Estimates, from a fitted model

# ML-estimated hardness [GPa]; ML-estimated thermal conductivity k [W/(m K)]; ML-estimated fusion temperature [K]
CuBi1.9Al0.1O4 = 3.5 1.90 1252
Nb2In0.65Sn0.35C = 3.5 15.6 2058
Cs2CdSnSO3 (P1) = 2.1 1.09 1218
HBrO3 = 1.8 1.47 366
NbWC2 = 19 36.4 2992
CaZnSi = 4.1 4.09 1330
In4Os (Aea2) = 3.0 8.7 1057
LiAlPbS3 = 1.8 0.93 1084
GdMn2C2 = 7.7 13.8 1949
HfTaNbMoVC5 = 24 14.5 2885
Hf2NC = 24 61 3833
Ti0.64Hf0.36C = 27 34.1 3432
CePt2B2 = 9 13.6 1808
Lu2SiSn2O9 = 11 2.23 1977
Ta0.77Zr0.23C = 21 41.7 3931